# Predictions of a model fitted to DFT for real and hypothetical materials (not simulated directly)

At the ML-r2SCAN, from the Fermi surface level, rhombohedral Sc-Au-Sn compound Sc4Au3Sn (R-3m, No. 166) shows a mean plasma energy ħω_p of 3.68 eV. At the ML-r2SCAN+rVV10 with HSE06 band edges level, Si(100) with a Pr2O2Se(0001) overlayer, coincidence cell 2 (remark: 4f levels left out) shows a VBM of Pr2O2Se relative to Si of -1.46 eV. At the ML-HSE06 level, Ba3Sr2CaMo2O12 (C2/m) shows an ε∞ of 4.20. According to ML-r2SCAN, non-crystalline Si0.49Nb0.34Al0.12Ta0.05O1.275N0.573 (remark: a learned potential made the glass) has an estimated energy gap including band tails of 2.17 eV. At the ML-r2SCANh level, tetragonal Y2Bi2O7 (yttrium bismuth oxide) (I41/a, No. 88) shows a formation energy from the elements of -2.30 eV/atom. At the ML-r2SCAN level, a (111) slab of orthorhombic SrCr3Si (strontium chromium silicide) (Pmma, No. 51) shows a r²SCAN adsorption energy of H2O of -0.91 eV. At the ML-r2SCAN level, CeAuGe (P4) shows an estimated Eg of 0.00 eV. At the ML-r2SCAN+rVV10 with HSE06 band edges level, the LiPd(0001)/LaInO3(110) interface (remark: this method failed a lab check) shows an n-type Schottky barrier of 1.28 eV. At the ML-r2SCAN+rVV10 level, monoclinic CsCaMgI5 (cesium calcium magnesium iodide) (Pc, No. 7) shows a total (electronic + ionic) dielectric constant of 7.0. According to ML-r2SCAN, tetragonal Co-Ni-Be compound CoNiBe6 (P4/mmm, No. 123) has a formation energy from the elements of -0.24 eV/atom. At the ML-r2SCAN level, crystalline Y in contact with a-ZrO2 (remark: a learned potential made the glass) shows a work of adhesion Wad for rigid separation of 5.00 J/m². At the ML-r2SCAN level, cubic Ba-Mg-Ni compound BaMg3Ni (211) (Pm-3m, No. 221) shows an electron work function of 2.89 eV. At the ML-r2SCAN+rVV10 with HSE06 band edges level, Cu(001) on Ta3N5(110) (pseudobrookite structure) shows an n-type Schottky barrier of 0.36 eV. At the ML-r2SCAN level, a (112) slab of tetragonal Mo4Pd2C (molybdenum palladium carbide) (I4/mmm, No. 139) shows an electron work function of 4.42 eV. At the ML-r2SCAN+rVV10 level, Ir(100)/1L TiS3 shows a work of adhesion W_adh for rigid separation of 3.09 J/m². At the ML-r2SCAN level, the (210) surface of Be2Al3Ge (P4332) shows an electron work function of 4.23 eV.